Neural-network predictions for known or invented materials

Q: What does ML-r2SCAN meta-GGA give for Ba2ScTl2InO8 (space group P2_1, monoclinic)?
A: The hole mass is 1.99 m_e.

Q: What does ML-r2SCAN+rVV10 give for Ta3Al3Si2Te2W3O31 (space group Ccce, orthorhombic)?
A: The hole mass is 2.92 m_e.

Task: estimate the ML-r2SCAN meta-GGA result for YZr2TaO8 (space group P2/c).
Answer: hole mass 2.95 m_e

Q: What does ML-r2SCAN meta-GGA give for K14Ca2O9 (space group P-3, trigonal)?
A: The hole mass is 18.6 m_e.

Q: What does ML-r2SCAN meta-GGA give for Pa(SO4)2Cl (space group P-3m1, trigonal)?
A: The hole mass is 5.3 m_e.

Task: estimate the ML-r2SCAN meta-GGA result for Rb2AlH4F (space group P4/mmm, tetragonal).
Answer: hole mass 1.14 m_e

Q: What does ML-r2SCAN meta-GGA give for YMgZnMoO6 (space group R-3m, rhombohedral)?
A: The hole mass is 6.3 m_e.

Q: What does ML-r2SCAN meta-GGA give for Ba2CdSeO6 (space group R3m, rhombohedral)?
A: The hole mass is 2.20 m_e.